Machine-learning estimates, not calculations

When the W_Zr-N_i complex in monoclinic ZrO2 (P21/c) is calculated with surrogate HSE06, the neutral complex dissociation energy is 2.14 eV. We ran estimated HSE06 on the nearest-neighbour pair of the K interstitial and a single Ge atom replacing Si in 3C-SiC (F-43m) and found that its complex binding energy with E_F at the conduction band's bottom is 0.06 eV.